Predictions of a model fitted to DFT

## rhombohedral ULa3K3S8 in R-3m
ML-r²SCAN+rVV10 results
density: 3.79 g/cm³